orthorhombic Bi1 Cu6 S14 Sc3 Ti1 (Pmma, No. 51) was studied in ML-HSE06, where its predicted band gap Eg equals 0.00 eV.